Surrogate-model predictions

| crystal | case | method | result |
|---|---|---|---|
| 4H-SiC | Ti on C moving with a neighbouring V_C, q = +1 | ML-estimated HSE06 | hopping barrier for long-range diffusion 5.39 eV |
| α-quartz SiO2 | one Fe atom in an interstitial position with one Na atom in an interstitial position as its nearest neighbour | ML-estimated HSE06 | energy lowering upon pairing, Fe_i(+2) + Na_i(+1) → Fe_i–Na_i(+3) -1.72 eV |
| polar orthorhombic HfO2 | P on the O sublattice in the first coordination shell of interstitial Na | ML-predicted HSE06 | binding energy (positive if they attract) (Fermi level at the host's own trapped hole's level) -0.96 eV |
| Al2O3 | Bi_int(+5), θ-phase | ML-predicted r2SCAN | migration barrier 2.43 eV |